Properties predicted by machine learning for known or invented materials (not simulated directly).

With ML-r²SCAN+rVV10, we obtain for K3PaS4 (space group Cmmm) an estimated band gap of 1.77 eV.
Calculations on C18H14N2O5 (space group Cmc21) with ML-r²SCAN+rVV10 yield an estimated band gap of 2.47 eV.
Calculations on Zn3Hf4 (space group I4/mmm) with ML-r2SCAN yield an estimated band gap of 0.00 eV.
Calculations on Ga6N5 (space group P3m1) with ML-r2SCAN yield an estimated band gap of 0.00 eV.
Calculations on C6H18SSi2 (space group C2/c) with ML-r²SCAN+rVV10 yield an estimated band gap of 4.92 eV.
Calculations on Cu6Zn2ThSr4As10 (space group P-4m2) with ML-r2SCAN yield an estimated band gap of 0.00 eV.
With ML-r²SCAN+rVV10, we obtain for RuNb7Ca16 (space group P212121) an estimated band gap of 0.00 eV.
With ML-r²SCAN+rVV10, we obtain for Th3SbAs3 (space group P213) an estimated band gap of 0.35 eV.
With ML-r2SCAN, we obtain for MgBeGa4Ni4Pt4Rh2 (space group C2/m) an estimated band gap of 0.00 eV.
Calculations on Zn3Ni2Sc5 (space group Cmcm) with ML-r2SCAN yield an estimated band gap of 0.00 eV.
With ML-r²SCAN+rVV10, we obtain for RhSc (space group P63/mmc) an estimated band gap of 0.00 eV.
Calculations on Mn2SnBe2Te5 (space group P21) with ML-r²SCAN+rVV10 yield an estimated band gap of 0.78 eV.